Values estimated by a neural network (not first-principles results):

When Hf3WN6 (Cmc21) is calculated with ML-DFT-r2SCAN, the largest shear component of the piezoelectric strain tensor is 5.8 pC/N. When SnYS₆ (#6) is calculated with ML-r2SCAN+rVV10 and r2SCAN, the largest shear component of the piezoelectric strain tensor is 8.1 pC/N. When SrAg2GeS4 (I222) is calculated with ML-DFT-r2SCAN, the largest shear component of the piezoelectric strain tensor is 7.1 pC/N. When Ba₃Si₆O₉N₄ (#5) is calculated with ML-DFT-r2SCAN, the largest shear component of the piezoelectric strain tensor is 4.5 pC/N. When Cd4Ca6O12Se (I-43m) is calculated with ML-DFT-r2SCAN, the largest shear component of the piezoelectric strain tensor is 12.2 pC/N. We ran ML-r2SCAN+rVV10 and r2SCAN on In2ScN3 (I-4m2) and found that its largest shear component of the piezoelectric strain tensor is 6.6 pC/N. When HgCdTe2 (R3m) is calculated with ML-r2SCAN+rVV10 and r2SCAN, the largest shear component of the piezoelectric strain tensor is 5.9 pC/N. We ran ML-DFT-r2SCAN on Cd₄Bi₆O₁₂Te (#217) and found that its largest shear component of the piezoelectric strain tensor is 9.6 pC/N. When BaAl₄Se₇ (#7) is calculated with ML-r2SCAN+rVV10 and r2SCAN, the largest shear component of the piezoelectric strain tensor is 20.0 pC/N. We ran ML-r2SCAN+rVV10 and r2SCAN on Ga₉Ag₃Te₆P₂N₄ (#4) and found that its largest shear component of the piezoelectric strain tensor is 5.5 pC/N. We ran ML-r2SCAN+rVV10 and r2SCAN on KSrAs (P-62m) and found that its largest shear component of the piezoelectric strain tensor is 7.7 pC/N. When MgVInO5 (Cc) is calculated with ML-DFT-r2SCAN, the largest shear component of the piezoelectric strain tensor is 11.9 pC/N. We ran ML-r2SCAN+rVV10 and r2SCAN on Y2Be2Pt2Se11 (P1) and found that its largest shear component of the piezoelectric strain tensor is 24.9 pC/N. When Ba₆Hf₃Sc₂Te₁₇ (#1) is calculated with ML-r2SCAN+rVV10 and r2SCAN, the largest shear component of the piezoelectric strain tensor is 17.5 pC/N. When NaAlP₂Se₆ (#146) is calculated with ML-r2SCAN+rVV10 and r2SCAN, the largest shear component of the piezoelectric strain tensor is 6.7 pC/N. When SF4 (P212121) is calculated with ML-r2SCAN+rVV10 and r2SCAN, the largest shear component of the piezoelectric strain tensor is 13.4 pC/N. When MnScAuBr₆ (#149) is calculated with ML-r2SCAN+U and HSE06, the largest shear component of the piezoelectric strain tensor is 8.1 pC/N. We ran ML-r2SCAN and PBEsol+U on TlAlCr₄S₈ (#216) and found that its largest shear component of the piezoelectric strain tensor is 4.1 pC/N. We ran ML-r2SCAN and HSE06 on Mg₂CoGeS₄ (#7) and found that its largest shear component of the piezoelectric strain tensor is 9.8 pC/N. When LiMg₂GaTe₂Se₂ (#121) is calculated with ML-r2SCAN and PBEsol+U, the largest shear component of the piezoelectric strain tensor is 7.2 pC/N. When NiSc2VO6 (P1) is calculated with ML-r2SCAN+U and HSE06, the largest shear component of the piezoelectric strain tensor is 16.7 pC/N. We ran ML-DFT-r2SCAN on Na12ZnCd3Ge3S16 (P21) and found that its largest shear component of the piezoelectric strain tensor is 17.3 pC/N. We ran ML-r2SCAN and PBEsol+U on NaAuMg₂Se₄ (#187) and found that its largest shear component of the piezoelectric strain tensor is 7.2 pC/N. When Ba₃FeSn₁₀IrO₁₈ (#149) is calculated with ML-r2SCAN+U and PBEsol+U, the largest shear component of the piezoelectric strain tensor is 15.3 pC/N.